Estimates from a network trained on simulations for possibly hypothetical materials (not simulated directly):

Cu(001)/β-NaFeO2-structured LiGaO2(100) by ML-r2SCAN+rVV10 with HSE06 band edges -> Schottky barrier height for electrons 1.84 eV
cubic LaMg2(100) deposited on cubic SiGe(110) by ML-r2SCAN+rVV10 with HSE06 band edges (remark: this method failed a lab check) -> Schottky barrier height for electrons 0.69 eV
a-HfO2–largely disordered W3Y interface by ML-r²SCAN (remark: a learned potential made the glass) -> unrelaxed interfacial separation energy per unit area 3.92 J/m^2
Mg2P (No. 71) by ML-r²SCAN -> bulk modulus B_0 57 GPa
amorphous Ge0.37Si0.25As0.21Se0.17 by ML-r2SCAN+rVV10 (remark: a learned potential made the glass) -> formation energy E_f 0.03 eV atom⁻¹
NaU2In9 (Pnma) by ML-r²SCAN -> bulk modulus B_0 51.1 GPa
ML InSe in contact with ZrN(100) by ML-r2SCAN+rVV10 -> unrelaxed separation energy per unit area 1.70 J/m^2
Sr3Pt4O4 (Immm), (112) surface by ML-r2SCAN+rVV10 -> surface energy per unit area 1.12 J/m^2
amorphous In27Ga10S51Se12 by ML-r2SCAN+rVV10 (remark: a learned potential made the glass) -> Young's modulus 38.8 GPa
ScNi2Sn (No. 225) by ML-r²SCAN -> bulk resistivity at room temperature 39.2 uOhm cm
Mg3MnZn2Ag3Ir3 (No. 164) by ML-r²SCAN -> bulk modulus B_0 129 GPa
BeCo2Al6O12 (No. 164) by ML-r2SCAN+U -> shear modulus 115 GPa
Cmcm FeAl6(001) on Fm-3m Rb2PtCl6(111) by ML-r2SCAN+rVV10 with HSE06 band edges (remark: this method failed a lab check) -> Schottky barrier height for electrons 0.57 eV
amorphous zirconium silicon boron oxynitride (Si/(Zr+Si+B) = 0.25, B/(Zr+Si+B) = 0.24, N/(N+O) = 0.5) by ML-r2SCAN+rVV10 (remark: a learned potential made the glass) -> density (d) 4.32 g/cm^3
KSc4Zr3N8 (0001) (No. 166) by ML-r²SCAN -> work function φ 2.41 eV
BaAgMg4 (130) (No. 63) by ML-r²SCAN -> work function φ 3.07 eV